The numbers that follow are not calculations or measurements: all are machine-learned estimates of what the specified method would give. Some random noise has been added.

Next is the CaPb3/Si (001) heterointerface hosting the Bi_Si substitutional defect (remark: an idealized interface), where estimated r2SCAN puts the segregation energy (energy change on moving the dopant from inside the semiconductor to its most stable interface site) at -1.4 eV.
For an interface between V3Pt and Si (111) containing a single Au interstitial (remark: an idealized interface), the interfacial dopant segregation energy at the estimated r2SCAN level of theory is -1.5 eV.
Result for the Mn interstitial at the buried interface of Zr-covered Ge (111) (remark: an idealized interface), estimated r2SCAN level, interfacial segregation energy: -2.9 eV.
If you need the segregation energy (dopant energy at the best interface site minus that inside the semiconductor) for a single Zr interstitial where Er5Si3 meets SiGe (001) (remark: an idealized interface), estimated r2SCAN gives -2.8 eV.
According to estimated r2SCAN, the best-site segregation energy (interface minus semiconductor interior) for the C_i defect at the plane of contact between Y and Si (001) (remark: an idealized interface) equals -2.40 eV.
Property: interfacial segregation energy; system: one Li atom in an interstitial position at the interface of Si (001) with an overlayer of amorphous Ta0.9Nb0.1O2.5 (remark: an idealized interface; a learned potential made the glass); estimated r2SCAN value: about -1.7 eV.
If estimated r2SCAN is used for the O_i defect at the interface between La and Si (111) (remark: an idealized interface), the resulting bulk-to-interface transfer energy (dopant energy at the best interface site minus that in the semiconductor) is about -1.8 eV.
Question: For Mg at a site normally held by Si at the plane of contact between WN and Si (110) (remark: an idealized interface), what is the energy of segregation (dopant at the optimal interface site minus dopant in the semiconductor) in estimated r2SCAN? Answer: -3.8 eV.
Estimated r2SCAN predicts the segregation energy (minimum dopant energy over interface sites minus its energy within the semiconductor) for the Sc interstitial at the plane of contact between YGa6 and SiGe (001) (remark: an idealized interface) to be about -1.2 eV.
With estimated r2SCAN, the best-site segregation energy (interface minus semiconductor interior) for one Se atom in place of a host Si atom at the junction of W5Si3 and Si (111) (remark: an idealized interface) is -1.9 eV.
Estimated r2SCAN predicts the bulk-to-interface segregation energy for a single C interstitial at the interface of Ru2Si on SiGe (110) (remark: an idealized interface) to be about -1.3 eV.
Result for Fe at an interstitial site at the Y (hcp)/Ge (001) interface (remark: an idealized interface), estimated r2SCAN level, segregation energy (negative when the best interface site is more stable than a site inside the semiconductor): -1.7 eV.
For one Li atom in an interstitial position in the interfacial region of Hf3Si2/Si (001) (remark: an idealized interface), the interface segregation energy expected from estimated r2SCAN is -0.77 eV.
Within estimated r2SCAN, the energy of segregation (dopant at the optimal interface site minus dopant in the semiconductor) for a single Fe interstitial sitting between the CaGe (CrB type) film and the Ge (001) surface (remark: an idealized interface) comes to -1.1 eV.
Q: What is the estimated r2SCAN interfacial dopant segregation energy for Zn at a site normally held by Si at the buried interface of Au2Ga-covered Si (001) (remark: an idealized interface)? A: -1.0 eV.
If estimated r2SCAN is used for a substitutional S atom at the interface that Si (001) forms with amorphous Zr0.6Tm0.4O1.54N0.17 (remark: an idealized interface; a learned potential made the glass), the resulting bulk-to-interface transfer energy (dopant energy at the best interface site minus that in the semiconductor) is -2.1 eV.
The estimated r2SCAN number for the dopant segregation energy (best interface site relative to the semiconductor interior, negative if the interface is preferred) of interstitial Mo at the junction of Cu2As and Si (001) (remark: an idealized interface) is -1.1 eV.
The entry for the Bi-on-Ge substitution at an interface site in the Cr (bcc)/Ge (001) stack (remark: an idealized interface) records the estimated r2SCAN solute segregation energy (energy with the dopant at its preferred interface site less that with it in the semiconductor) as about -1.51 eV.
